Task: estimate the ML-DFT-r2SCAN result for a neutral Ta vacancy in Ta4NbGe3 in I4/mcm (Ta-rich).
Answer: ΔEf 1.65 eV

Q: What does ML-r2SCAN+rVV10 give for a neutral missing Te atom (VTe) in ordered Cs0.6K0.4GaTe2 in R-3m (Te-rich)?
A: The ΔEf is 1.67 eV.